Crystal; Space group; System; Method; Result
ZrTi2AgTe4Pb; C2/m; -; ML-DFT (r2SCAN); E_coh with spin-orbit coupling 3.76 eV atom⁻¹
titanium manganese phosphide (TiMn2P12); C2/c, no. 15; -; ML-DFT (r2SCAN); reflectance at 550 nm 45.3 %
HfSiTe4; Cmc21, no. 36; -; ML-r2SCAN+rVV10; lattice vibrational free energy at 100 K 18.5 meV atom⁻¹
GaBrF; C2/m; -; ML-r2SCAN + SOC; bandgap (r2SCAN, SOC included) 3.14 eV
LiBa6CaY6NiW6O36; P1, no. 1; -; ML-r2SCAN+U+rVV10; crystallographic density D_x 6.84 g/cm3
Sb2P4S5O10; P-1, no. 2; absolute temperature 300 K; ML-DFT (r2SCAN); off-diagonal contribution to lattice thermal conductivity in percent 28.7
Cs3YAl3As5O20; P-3m1, no. 164; -; ML-r2SCAN shifted to the HSE06 gap; refractive index at 589 nm (E ⊥ c) 1.67
V-Li-Fe compound VLiFe6; Pm-3, no. 200; -; ML-DFT (r2SCAN); Fermi-level spin polarization -35 %
LiPaGeS4; Imma, no. 74; absolute temperature 300 K; ML-DFT (r2SCAN); median τ of heat-carrying phonons 17.2 ps
Cs3Na2LiTeO6; Cc; -; ML-DFT (r2SCAN); B/G ratio 2.38
ZnNi15SbP2; Fmmm, no. 69; -; ML-DFT (r2SCAN); solar absorptance of an opaque sample 36.2 %
beryllium aluminum carbide (BeAl2C2); R3m, no. 160; -; ML-r2SCAN, of the electrons alone, at long wavelengths; optical birefringence 0.158
Ga0.5In0.5As–Al0.625Ga0.375As0.75Sb0.25 heterointerface grown on Al0.6875Ga0.3125As(001); -; -; ML-HSE06 + SOC; predicted E_g(Al0.625Ga0.375As0.75Sb0.25) 1.45 eV
radium yttrium aluminum oxide (Ra6Y2Al4O15); C2, no. 5; -; ML-DFT (r2SCAN); predicted derivative of the smallest direct gap with respect to ln V -5.86 eV
Mn4AlSi3Ni3As2; P3m1, no. 156; -; ML-DFT (r2SCAN); crystallographic density D_x 5.97 g/cm3
KMn2(NbO4)2; P-1, no. 2; absolute temperature 300 K; ML-r2SCAN+U; median mean free path Λ of thermal energy carriers 14.3 nm